A fitted model's guesses (not calculations).

When amorphous SiO$_{2}$/HfO$_{2}$ with a mixed-oxide dipole layer (50% Li, 50% V) is calculated with ML-r²SCAN (remark: a learned potential made the glass; this method failed a lab check; the HfO2 is largely crystalline), the V$_{th}$ shift is -0.723 V.
We ran ML-r²SCAN on amorphous SiO$_{2}$/HfO$_{2}$ with a mixed-oxide dipole layer (75% In, 25% Al) (remark: a learned potential made the glass; this method failed a lab check; the HfO2 is largely crystalline) and found that its V$_{th}$ shift is -0.096 V.
We ran ML-r²SCAN on amorphous SiO2/HfO2 with an oxide layer of 50% Ga and 50% Nb, at 10.9×10¹⁴ cations/cm² (remark: a learned potential made the glass; this method failed a lab check; the HfO2 is largely crystalline) and found that its V$_{th}$ shift is 0.001 V.
When amorphous SiO2/HfO2 with an oxide layer of 75% Ge and 25% Nb is calculated with ML-r²SCAN (remark: a learned potential made the glass; this method failed a lab check; the HfO2 is largely crystalline), the V$_{th}$ shift is -0.105 V.
When amorphous SiO2/HfO2 with an oxide layer of 75% Ag and 25% Lu is calculated with ML-r²SCAN (remark: a learned potential made the glass; this method failed a lab check; the HfO2 is largely crystalline), the V$_{th}$ shift is -0.870 V.
When amorphous SiO$_{2}$/HfO$_{2}$ with a mixed-oxide dipole layer (75% La, 25% Ce) is calculated with ML-r²SCAN (remark: a learned potential made the glass; this method failed a lab check; the HfO2 is largely crystalline), the V$_{th}$ shift is -0.578 V.
When amorphous SiO$_{2}$/HfO$_{2}$ with a mixed-oxide dipole layer (50% Mg, 50% Nd) is calculated with ML-r²SCAN (remark: a learned potential made the glass; this method failed a lab check; the HfO2 is largely crystalline), the V$_{th}$ shift is -0.476 V.
We ran ML-r²SCAN on amorphous SiO$_{2}$/HfO$_{2}$ with a mixed-oxide dipole layer (75% Al, 25% Cs) (remark: a learned potential made the glass; this method failed a lab check; the HfO2 is largely crystalline) and found that its V$_{th}$ shift is -0.529 V.
When amorphous SiO$_{2}$/HfO$_{2}$ with a mixed-oxide dipole layer (50% La, 50% Ra) is calculated with ML-r²SCAN (remark: a learned potential made the glass; this method failed a lab check; the HfO2 is largely crystalline), the V$_{th}$ shift is -0.917 V.
We ran ML-r²SCAN on amorphous SiO$_{2}$/HfO$_{2}$ with a mixed-oxide dipole layer (75% Be, 25% Li) (remark: a learned potential made the glass; this method failed a lab check; the HfO2 is largely crystalline) and found that its V$_{th}$ shift is -0.226 V.
We ran ML-r²SCAN on amorphous SiO$_{2}$/HfO$_{2}$ with a mixed-oxide dipole layer (75% Nd, 25% La) (remark: a learned potential made the glass; this method failed a lab check; the HfO2 is largely crystalline) and found that its V$_{th}$ shift is -0.597 V.
When amorphous SiO$_{2}$/HfO$_{2}$ with a mixed-oxide dipole layer (50% Dy, 50% U) is calculated with ML-r²SCAN (remark: a learned potential made the glass; this method failed a lab check; the HfO2 is largely crystalline), the V$_{th}$ shift is -0.189 V.
We ran ML-r²SCAN on amorphous SiO2/HfO2 with an oxide layer of 50% Be and 50% Ti (remark: a learned potential made the glass; this method failed a lab check; the HfO2 is largely crystalline) and found that its V$_{th}$ shift is 0.030 V.
When amorphous SiO$_{2}$/HfO$_{2}$ with a mixed-oxide dipole layer (75% Sn, 25% Gd) is calculated with ML-r²SCAN (remark: a learned potential made the glass; this method failed a lab check; the HfO2 is largely crystalline), the V$_{th}$ shift is -0.120 V.
We ran ML-r²SCAN on amorphous SiO$_{2}$/HfO$_{2}$ with a mixed-oxide dipole layer (50% Ce, 50% Nb) (remark: a learned potential made the glass; this method failed a lab check; the HfO2 is largely crystalline) and found that its V$_{th}$ shift is -0.437 V.
When amorphous SiO$_{2}$/HfO$_{2}$ with a mixed-oxide dipole layer (75% In, 25% Nb) is calculated with ML-r²SCAN (remark: a learned potential made the glass; this method failed a lab check; the HfO2 is largely crystalline), the V$_{th}$ shift is -0.121 V.
When amorphous SiO$_{2}$/HfO$_{2}$ with a mixed-oxide dipole layer (75% Ga, 25% Ge) is calculated with ML-r²SCAN (remark: a learned potential made the glass; this method failed a lab check; the HfO2 is largely crystalline), the V$_{th}$ shift is 0.111 V.
When amorphous SiO$_{2}$/HfO$_{2}$ with a mixed-oxide dipole layer (75% Ti, 25% Po) is calculated with ML-r²SCAN (remark: a learned potential made the glass; this method failed a lab check; the HfO2 is largely crystalline), the V$_{th}$ shift is -0.568 V.
We ran ML-r²SCAN on amorphous SiO2/HfO2 with an oxide layer of 50% Tm and 50% Sr (remark: a learned potential made the glass; this method failed a lab check; the HfO2 is largely crystalline) and found that its V$_{th}$ shift is -0.763 V.
When amorphous SiO$_{2}$/HfO$_{2}$ with a mixed-oxide dipole layer (75% Tl, 25% Eu) is calculated with ML-r²SCAN (remark: a learned potential made the glass; this method failed a lab check; the HfO2 is largely crystalline), the V$_{th}$ shift is -1.013 V.
When an amorphous SiO$_{2}$/HfO$_{2}$ stack with an oxide layer whose cations are 50% aluminum and 50% uranium at a combined areal density of 3.6×10¹⁴ cm⁻² is calculated with ML-r²SCAN (remark: a learned potential made the glass; this method failed a lab check; the HfO2 is largely crystalline), the V$_{th}$ shift is -0.010 V.
We ran ML-r²SCAN on amorphous SiO2/HfO2 with an oxide layer of 75% Mg and 25% V (remark: a learned potential made the glass; this method failed a lab check; the HfO2 is largely crystalline) and found that its V$_{th}$ shift is -0.272 V.
We ran ML-r²SCAN on amorphous SiO$_{2}$/HfO$_{2}$ with a mixed-oxide dipole layer (75% Ba, 25% Ge) (remark: a learned potential made the glass; this method failed a lab check; the HfO2 is largely crystalline) and found that its V$_{th}$ shift is -1.127 V.
When amorphous SiO2/HfO2 with an oxide layer of 75% Ge and 25% Y is calculated with ML-r²SCAN (remark: a learned potential made the glass; this method failed a lab check; the HfO2 is largely crystalline), the V$_{th}$ shift is -0.118 V.
We ran ML-r²SCAN on amorphous SiO$_{2}$/HfO$_{2}$ with a mixed-oxide dipole layer (50% Mo, 50% Na) (remark: a learned potential made the glass; this method failed a lab check; the HfO2 is largely crystalline) and found that its V$_{th}$ shift is -1.093 V.
We ran ML-r²SCAN on amorphous SiO$_{2}$/HfO$_{2}$ with a mixed-oxide dipole layer (50% Dy, 50% Pa) (remark: a learned potential made the glass; this method failed a lab check; the HfO2 is largely crystalline) and found that its V$_{th}$ shift is -0.183 V.
We ran ML-r²SCAN on amorphous SiO2/HfO2 with an oxide layer of 50% Ba and 50% V, at 3.6×10¹⁴ cations/cm² (remark: a learned potential made the glass; this method failed a lab check; the HfO2 is largely crystalline) and found that its V$_{th}$ shift is -0.775 V.
When an amorphous SiO$_{2}$/HfO$_{2}$ stack with a layer of tellurium oxide at a cation areal density of 10.9×10¹⁴ cm⁻² is calculated with ML-r²SCAN (remark: a learned potential made the glass; this method failed a lab check; the HfO2 is largely crystalline), the V$_{th}$ shift is -0.913 V.
When an amorphous SiO$_{2}$/HfO$_{2}$ stack with an oxide layer whose cations are 50% gadolinium and 50% lanthanum at a combined areal density of 10.9×10¹⁴ cm⁻² is calculated with ML-r²SCAN (remark: a learned potential made the glass; this method failed a lab check; the HfO2 is largely crystalline), the V$_{th}$ shift is -0.561 V.
We ran ML-r²SCAN on amorphous SiO$_{2}$/HfO$_{2}$ with a mixed-oxide dipole layer (75% Tb, 25% U) (remark: a learned potential made the glass; this method failed a lab check; the HfO2 is largely crystalline) and found that its V$_{th}$ shift is -0.281 V.
When amorphous SiO2/HfO2 with an oxide layer of 50% Li and 50% Yb is calculated with ML-r²SCAN (remark: a learned potential made the glass; this method failed a lab check; the HfO2 is largely crystalline), the V$_{th}$ shift is -0.653 V.
When an amorphous SiO$_{2}$/HfO$_{2}$ stack with an oxide layer whose cations are 50% cerium and 50% protactinium at a combined areal density of 3.6×10¹⁴ cm⁻² is calculated with ML-r²SCAN (remark: a learned potential made the glass; this method failed a lab check; the HfO2 is largely crystalline), the V$_{th}$ shift is -0.417 V.